Neural-network predictions for materials that may not exist:

| crystal | space group | case | method | remark | result |
|---|---|---|---|---|---|
| SrBiBS4 | C2/m | La on Sr's site, in the growth that favours it most | ML-r2SCAN with HSE06 band edges | further charges may be stable | midgap formation energy -0.12 eV |
| ordered PbZr<sub>0.5</sub>Ti<sub>0.5</sub>O<sub>3</sub> | No. 99 | Ni at the Pb position, growth conditions most conducive to defect formation | ML-r2SCAN with HSE06 band edges | further charges may be stable | midgap formation energy 1.52 eV |
| TlBaF<sub>5</sub> | No. 62 | F vacancy defect, growth conditions most conducive to defect formation | ML-r2SCAN+rVV10 with HSE06 band edges | further charges may be stable | midgap formation energy -0.05 eV |
| Sr<sub>2</sub>GaAlSe<sub>5</sub> | No. 36 | N at the Se position, growth conditions most conducive to defect formation | ML-r2SCAN+rVV10 with HSE06 band edges | further charges may be stable | midgap formation energy 2.59 eV |
| Ba<sub>3</sub>SiO<sub>5</sub> | No. 140 | Y at the Ba position, growth conditions most conducive to defect formation | ML-r2SCAN with HSE06 band edges | further charges may be stable | midgap formation energy 0.04 eV |
| GaAlP2 | R3m | Mn on Ga's site, in the growth that favours it most | ML-r2SCAN with HSE06 band edges | further charges may be stable | midgap formation energy 0.75 eV |
| ordered Sc<sub>0.125</sub>Al<sub>0.875</sub>N | No. 8 | S at the N position, growth conditions most conducive to defect formation | ML-r2SCAN with HSE06 band edges | further charges may be stable | midgap formation energy 0.86 eV |
| Zn2SSe | P3m1 | S vacancy, in the growth that favours it most | ML-r2SCAN+rVV10 with HSE06 band edges | further charges may be stable | midgap formation energy 1.99 eV |
| Tl2SiS3 | P-1 | S on Si's site, in the growth that favours it most | ML-r2SCAN+rVV10 with HSE06 band edges | further charges may be stable | midgap formation energy 1.07 eV |
| huntite (CaMg<sub>3</sub>(CO<sub>3</sub>)<sub>4</sub>) | - | Li at the Mg position, growth conditions most conducive to defect formation | ML-r2SCAN with HSE06 band edges | further charges may be stable | midgap formation energy -0.62 eV |
| Be<sub>6</sub>B<sub>4</sub>S<sub>3</sub>O<sub>9</sub> | No. 186 | Cl at the S position, growth conditions most conducive to defect formation | ML-r2SCAN with HSE06 band edges | further charges may be stable | midgap formation energy 1.43 eV |
| Sc<sub>2</sub>Se<sub>3</sub> | No. 70 | Zn at the Sc position | an ML model of the study of a defect (r2SCAN, against HSE06's band edges) | further charges may be stable | E<sub>f</sub>(defect) at E<sub>F</sub> = (E<sub>V</sub> + E<sub>C</sub>)/2 for the most favorable chemical potentials 0.87 eV |
| SmVO4 | Pnn2 | P on V's site, in the growth that favours it most | ML-r2SCAN with HSE06 band edges | further charges may be stable | midgap formation energy 0.08 eV |
| CaSnO<sub>3</sub> | No. 62 | S at the Sn position, growth conditions most conducive to defect formation | ML-r2SCAN with HSE06 band edges | further charges may be stable | midgap formation energy 1.92 eV |
| CuSCN | No. 186 | Cl at the S position | an ML model of the study of a defect (r2SCAN, against HSE06's band edges) | further charges may be stable | E<sub>f</sub>(defect) at E<sub>F</sub> = (E<sub>V</sub> + E<sub>C</sub>)/2 for the most favorable chemical potentials 0.86 eV |
| AuIn<sub>7</sub>Nb<sub>8</sub>F<sub>48</sub> | No. 148 | Y at the F position, growth conditions most conducive to defect formation | ML-r2SCAN with HSE06 band edges | further charges may be stable | midgap formation energy 4.29 eV |